Ge2TeP2Se in P-1, neutral Te vacancy, Te-rich; ML-r²SCAN+rVV10; energy of formation 1.31 eV
DyYMgGa4Cu4 in I4mm, neutral Ga vacancy, Ga-rich; ML-DFT-r2SCAN; energy of formation 1.57 eV
LiZn(GeO3)(OH) in Pmn21, neutral Li vacancy, Li-rich; ML-DFT-r2SCAN; energy of formation 5.55 eV
AuCl3 in P21/c, neutral Cl vacancy, Cl-rich; ML-r²SCAN+rVV10; energy of formation 1.42 eV
orthorhombic WNb5Te4 in Cmmm, no. 65, neutral tungsten monovacancy (V_W), W-rich chemical potentials; ML-DFT-r2SCAN; energy of formation 2.19 eV
trigonal Ga4ThC4 in P-3m1, no. 164, neutral gallium monovacancy (V_Ga), Ga-rich chemical potentials; ML-DFT-r2SCAN; energy of formation 1.96 eV
tetragonal MnSr2O4 in I4/mmm, no. 139, neutral oxygen monovacancy (V_O), O-rich chemical potentials; ML-DFT-r2SCAN; energy of formation 2.67 eV
YMg2 in P63/mmc, neutral Y vacancy, Y-rich; ML-DFT-r2SCAN; energy of formation 2.05 eV
trigonal InNi3Mn2 in P-3m1, no. 164, neutral nickel monovacancy (V_Ni), Ni-rich chemical potentials; ML-DFT-r2SCAN; energy of formation 0.82 eV
monoclinic Ta2Bi2CaO9 in C2/m, no. 12, neutral tantalum monovacancy (V_Ta), Ta-rich chemical potentials; ML-DFT-r2SCAN; energy of formation 15.03 eV
monoclinic Fe4LiN4 in P21/m, no. 11, neutral iron monovacancy (V_Fe), Fe-rich chemical potentials; ML-DFT-r2SCAN; energy of formation 1.88 eV
Tl3InAt4 in I4/mmm, neutral Tl vacancy, Tl-rich; ML-r²SCAN+rVV10; energy of formation 0.97 eV
Lu2NiO5 in C2/m, neutral Lu vacancy, Lu-rich; ML-r²SCAN+U; energy of formation 13.25 eV
TlZn2VO6 in P-1, neutral V vacancy, V-rich; ML-DFT-r2SCAN; energy of formation 12.25 eV
orthorhombic ordered Sn0.75Si0.25Se in Pmc21, no. 26, neutral selenium monovacancy (V_Se), Se-rich chemical potentials; ML-r²SCAN+rVV10; energy of formation 2.11 eV
zircon-type VSmO4, neutral oxygen monovacancy (v_O), O-rich chemical potentials; ML-r²SCAN+U; energy of formation 5.76 eV
Ba4As3P3Pd2 in P21/c, neutral Ba vacancy, Ba-rich; ML-DFT-r2SCAN; energy of formation 4.22 eV
trigonal AlBa2SbO6 in P3, no. 143, neutral antimony monovacancy (V_Sb), Sb-rich chemical potentials; ML-DFT-r2SCAN; energy of formation 10.10 eV
rhombohedral HgPbO2 in R-3m, no. 166, neutral oxygen monovacancy (V_O), O-rich chemical potentials; ML-DFT-r2SCAN; energy of formation 1.89 eV
La2ZrN2 in R-3m, neutral N vacancy, N-rich; ML-DFT-r2SCAN; energy of formation 3.95 eV
rhombohedral Sb4Te2Se in R-3m, no. 166, neutral selenium monovacancy (V_Se), Se-rich chemical potentials; ML-DFT-r2SCAN; energy of formation 1.91 eV
orthorhombic Po2NiO5 in Cmcm, no. 63, neutral oxygen monovacancy (V_O), O-rich chemical potentials; ML-DFT-r2SCAN; energy of formation 2.12 eV
trigonal PtYSbO6 in P312, no. 149, neutral oxygen monovacancy (V_O), O-rich chemical potentials; ML-DFT-HSE06; energy of formation 3.21 eV
orthorhombic PaInO3 in Aem2, no. 39, neutral oxygen monovacancy (V_O), O-rich chemical potentials; ML-DFT-r2SCAN; energy of formation 5.72 eV